# ML estimates for possibly hypothetical materials

When ZrTi3C (space group Pm-3m) is calculated with ML-r2SCAN meta-GGA, the vibrational Helmholtz energy A_vib at 1000 K is -300 meV atom⁻¹.
We ran ML-r2SCAN meta-GGA on B2BiF8 (space group Imm2) and found that its vibrational Helmholtz energy A_vib at 1000 K is -251 meV atom⁻¹.
When BaS2F10 (space group C2/c) is calculated with ML-r²SCAN+rVV10, the vibrational Helmholtz energy A_vib at 1000 K is -287 meV atom⁻¹.
When Cu2LuCrO4 (space group P-3m1) is calculated with ML-r²SCAN+U, the vibrational Helmholtz energy A_vib at 1000 K is -253 meV atom⁻¹.